Machine-learning estimates, not calculations

## SiC(110) (F-43m) on cubic GaN(100)
ML-r²SCAN+rVV10 results
work of separation: 4.1 J/m²

## Pnma MoGe2(001) on P-3m1 Li2CeP2(0001)
ML-r²SCAN+rVV10 results
remark: this method failed a lab check: work of separation
work of separation: 1.53 J/m²

## Pnma TiB(001) on Pnnm RuP2(101)
ML-r²SCAN+rVV10 results
remark: this method failed a lab check: work of separation
work of separation: 4.47 J/m²

## hexagonal TaSi2(10-10) on cubic SrHg(100)
ML-r²SCAN+rVV10 results
work of separation: 2.14 J/m²

## cubic BaNbO3(100) on cubic InP(100)
ML-r²SCAN+rVV10 results
remark: this method failed a lab check: work of separation
work of separation: 1.61 J/m²

## R-3m Sr2NBr(10-14) on Cmc21 Sr2Nb2O7(010)
ML-r²SCAN+rVV10 results
work of separation: 0.96 J/m²

## P6/mmm ThIr5(0001) on R-3 ZnTiO3(0001)
ML-r²SCAN+rVV10 results
remark: this method failed a lab check: work of separation
work of separation: 2.39 J/m²

## Bi(0001)/TiO2-terminated cubic perovskite-structured BaTiO3(001) stack
ML-r²SCAN+rVV10 results
remark: this method failed a lab check: a work of adhesion's change between two substrates
work of separation: 0.48 J/m²